CaMg4Ga3BiAu4 in I4mm, #107 by ML-DFT (r2SCAN) -> plasma frequency 5.05 eV
Nb12PtGa3 in Pmmm, #47 by ML-DFT (r2SCAN) -> plasma frequency 2.75 eV
Mn3Nb15Co2 in P-1, #2 by ML-r2SCAN, from the Fermi surface -> mean plasma frequency 2.85 eV
BaSrAg12Sn4 in P4/mmm, #123 by ML-r2SCAN+rVV10 -> plasma frequency 4.51 eV
Hf2W3Al in R-3m by ML-DFT (r2SCAN) -> plasma frequency 4.15 eV
Gd3Pt2Ga9 in Immm by ML-DFT (r2SCAN) -> plasma frequency 3.18 eV
La2IrPtAu in P4/nmm by ML-DFT (r2SCAN) -> plasma frequency 3.32 eV
P5CuB in P4/mmm by ML-DFT (r2SCAN) -> plasma frequency 4.40 eV
La18V4Ge3Te15S6 in P4mm, #99 by ML-DFT (r2SCAN) -> plasma frequency 1.31 eV
ScTi4P5 in P6_3/mmc, #194 by ML-r2SCAN+rVV10 -> plasma frequency 2.86 eV
BaMg8Al4 in I4/mmm, #139 by ML-DFT (r2SCAN) -> plasma frequency 4.61 eV
V4SiC2S in P-6m2, #187 by ML-DFT (r2SCAN) -> plasma frequency 3.97 eV
Zr5Mn12Ga12Co2Pd in R-3, #148 by ML-DFT (r2SCAN) -> plasma frequency 1.79 eV
La2FeSn4 in Amm2 by ML-DFT (r2SCAN) -> plasma frequency 2.05 eV
Hf4SnSbTe12O4 in P-4m2, #115 by ML-r2SCAN+rVV10 -> plasma frequency 3.51 eV
Zr2InAl2 in P4/mbm, #127 by ML-DFT (r2SCAN) -> plasma frequency 2.64 eV